1. monoclinic Pd2Ag3Al2 (C2/m, monoclinic): ML-r2SCAN E_form -0.37 eV atom⁻¹
2. ruthenium dioxide (110)–1L molybdenum diselenide interface: ML-r2SCAN+rVV10 unrelaxed work of separation W_sep 0.42 J/m2
3. AgNbO3/AgSbO3 on LSAT(001): an ML model of a dielectric-dependent hybrid with spin–orbit coupling (remark: this method failed a lab check) valence band offset Ev(AgNbO3) − Ev(AgSbO3) 0.34 eV
4. Na2HgSiO4 (P-1): ML-r2SCAN predicted band-gap energy 2.21 eV